Rough figures, taken from calculations and perturbed at random

beta-Ga₂O₃ (C2/m), Sn–C complex (SnGa–CO) / approximate DFT-HSE06 (remark: C_O–Sn_Ga(+5) may not be converged) / transition level above valence band (+5/+1) 1.87 eV
α-quartz SiO₂ (P3₂21), Na–Sn complex (Naᵢ–Sn_{Si}) / approximate DFT-HSE06 (remark: the host may rearrange around Sn_Si–Na_i(-1); the host may rearrange around Na_i(-1)) / binding energy (positive if they attract) (Sn_Si(0) + Na_i(-1) → Sn_Si–Na_i(-1)) 3.95 eV
m-HfO₂, Lu–F complex (LuHf–FO) / approximate DFT-HSE06 / transition level above valence band (0/-1) 5.91 eV
4H-SiC, Si–Mg complex (SiC–MgSi) / approximate DFT-HSE06 / transition level above valence band (-1/-2) 3.09 eV
HfZrO₄ (Pc), vacancy–C complex (VO–CO), atomically ordered alloy / approximate DFT-HSE06 / binding energy (positive if they attract) (C_O(+1) + v_O(+2) → C_O–v_O(+3)) 0.95 eV
AlN (P6₃mc), vacancy-assisted diffusion of substitutional S on N sites, wurtzite, q=+2 / approximate DFT-HSE06 (remark: The guest and the vacancy have formal charges of one sign, so they may repel, and be kept together only by the definition) / migration barrier (within the (0 0 1) plane) 5.06 eV